Estimates, from a fitted model

ML-estimated mean atomic volume [Å³]
Nb0.88W0.12Se2 is 21.3
BaH6B2SNO5 is 10.44
GdSn20Os2 is 25.1
monoclinic Ni0.92Zn0.08H2SO5 (C2/c) is 9.50
CrSeBr2O8 is 16.85
Ba6Sb3H2 is 35.1
KNdO2 is 17.65
GdCoO3 is 10.54
monoclinic Pd2C2S3I4 (P21/c) is 28.4
TaTe0.6Se1.4I6 is 38.2
LiBaAsC2O6 is 13.16
orthorhombic Hf3Ga3Pt4 (Pnma) is 16.83
SmLa5NiO10 is 14.57
HoO8Se2V is 12.99
CoFe2C2 is 9.04
C7H8AlAs3O4 is 12.70
RbEuPdO3 is 15.88
Mo3O2 is 12.02
cubic BeW7 (Fm-3m) is 14.99
Re0.5Ru0.5 is 14.05
In3GaO6 (Cmc21) is 12.15
GdV2BiSe8 is 24.5
NaAsH6C2SeO3 is 11.97
DyGePd2 is 17.75